Estimates for ideal, clean interfaces

trigonal Ta$_{2}$C(0001) on cubic TiN(100) by ML-estimated r2SCAN+rVV10 -> work of separation per unit area 2.93 J m-2
cubic ZnS(110) on cubic PbTe(110) by ML-estimated r2SCAN+rVV10 -> work of separation per unit area 0.42 J m-2
Pt(001) on Si-ended W5Si3(110) (W5Si3 structure) by ML-estimated r2SCAN+rVV10 (remark: this method has passed no lab check, and failed one on pairs that react) -> interface separation energy 4.4 J m-2
TaN(10-10) [P-62m] on tetragonal Ba$_{2}$TiSi$_{2}$O$_{8}$(100) by ML-estimated r2SCAN+rVV10 (remark: this method failed a lab check: work of separation) -> work of separation per unit area 1.9 J m-2
cubic Rb$_{2}$O(111) on orthorhombic FeP$_{2}$(010) by ML-estimated r2SCAN+rVV10 -> work of separation per unit area 0.53 J m-2
cubic ScAl$_{3}$(110) on orthorhombic Ge$_{2}$ON$_{2}$(100) by ML-estimated r2SCAN+rVV10 (remark: this method failed a lab check: work of separation) -> work of separation per unit area 3.26 J m-2
Fm-3m Au(100) on P21/c Ba2TiO4(010) by ML-estimated r2SCAN+rVV10 (remark: this method failed a lab check: work of separation) -> work of separation per unit area 0.69 J m-2
cubic PtAl(110) on cubic ZnAl$_{2}$S$_{4}$(110) by ML-estimated r2SCAN+rVV10 (remark: this method failed a lab check: work of separation) -> work of separation per unit area 1.17 J m-2
rhombohedral KNdS$_{2}$(0001) on hexagonal WS$_{2}$(0001) by ML-estimated r2SCAN+rVV10 -> work of separation per unit area 0.23 J m-2
cubic NdCd(110) on cubic CoSi$_{2}$(110) by ML-estimated r2SCAN+rVV10 -> work of separation per unit area 3.12 J m-2
orthorhombic PtGe$_{2}$(101) on hexagonal VP(10-10) by ML-estimated r2SCAN+rVV10 -> work of separation per unit area 2.19 J m-2
cubic ScAs(100) on trigonal PtSe$_{2}$(0001) by ML-estimated r2SCAN+rVV10 -> work of separation per unit area 0.45 J m-2
cubic PtAs$_{2}$(110) on tetragonal CuAlTe$_{2}$(110) by ML-estimated r2SCAN+rVV10 -> work of separation per unit area 1.31 J m-2
cubic Rb$_{2}$PbCl$_{6}$(110) on orthorhombic CaNb$_{2}$O$_{6}$(010) by ML-estimated r2SCAN+rVV10 -> work of separation per unit area 0.32 J m-2
tetragonal CrO$_{2}$(100) on hexagonal VP(10-10) by ML-estimated r2SCAN+rVV10 -> work of separation per unit area 1.63 J m-2
orthorhombic Rh$_{2}$O$_{3}$(010) on rhombohedral BiAlO$_{3}$(11-20) by ML-estimated r2SCAN+rVV10 -> work of separation per unit area 2.96 J m-2
tetragonal HfSiS(001) on cubic ZnAl$_{2}$S$_{4}$(100) by ML-estimated r2SCAN+rVV10 (remark: this method failed a lab check: work of separation) -> work of separation per unit area 0.38 J m-2
rhombohedral GaGeTe(0001) on orthorhombic KAuO$_{2}$(001) by ML-estimated r2SCAN+rVV10 -> work of separation per unit area 0.19 J m-2
orthorhombic CaTi$_{2}$O$_{4}$(001) on trigonal Li$_{2}$ZrF$_{6}$(10-10) by ML-estimated r2SCAN+rVV10 (remark: this method failed a lab check: work of separation) -> work of separation per unit area 1.37 J m-2
cubic Bi$_{2}$Ir$_{2}$O$_{7}$(110) on rhombohedral CaCN$_{2}$(01-12) by ML-estimated r2SCAN+rVV10 (remark: this method failed a lab check: work of separation) -> work of separation per unit area 1.25 J m-2
cubic ScPt$_{3}$(110) on orthorhombic GdScO$_{3}$(001) by ML-estimated r2SCAN+rVV10 (remark: this method failed a lab check: work of separation) -> work of separation per unit area 2.34 J m-2
tetragonal ZrAl$_{3}$(001) on hexagonal Hf(10-11) by ML-estimated r2SCAN+rVV10 -> work of separation per unit area 3.85 J m-2
cubic NbO(100) on cubic YPt$_{3}$(100) by ML-estimated r2SCAN+rVV10 -> work of separation per unit area 5.1 J m-2
tetragonal MoSi$_{2}$(001) on tetragonal ZnSb$_{2}$O$_{6}$(100) by ML-estimated r2SCAN+rVV10 (remark: this method failed a lab check: work of separation) -> work of separation per unit area 2.91 J m-2
cubic AuZn(111) on cubic Ti$_{3}$InN(111) by ML-estimated r2SCAN+rVV10 -> work of separation per unit area 2.87 J m-2
cubic LuS(100) on orthorhombic Cu$_{3}$Ge(001) by ML-estimated r2SCAN+rVV10 -> work of separation per unit area 1.82 J m-2
AgMg(110)/Ti-terminated Ti$_{3}$SiC$_{2}$(0001) by ML-estimated r2SCAN+rVV10 (remark: this method has passed no lab check, and failed one on pairs that react) -> interface separation energy 3.04 J m-2
Fd-3m Fe3O4(111) on Pm-3m HoTl(111) by ML-estimated r2SCAN+rVV10 -> work of separation per unit area 3 J m-2
P2/c ScTaO4(110) on R-3c LaAlO3(11-20) by ML-estimated r2SCAN+rVV10 -> work of separation per unit area 2.24 J m-2
cubic CoSi(110) on trigonal Te(10-10) by ML-estimated r2SCAN+rVV10 (remark: this method failed a lab check: work of separation) -> work of separation per unit area 1.22 J m-2
trigonal Ba$_{3}$MgNb$_{2}$O$_{9}$(10-12) on orthorhombic Sc$_{2}$Te$_{3}$(001) by ML-estimated r2SCAN+rVV10 -> work of separation per unit area 0.86 J m-2
Cmcm CaAg(010) on Pmn21 Cu2HgSiS4(010) by ML-estimated r2SCAN+rVV10 (remark: this method failed a lab check: work of separation) -> work of separation per unit area 1.16 J m-2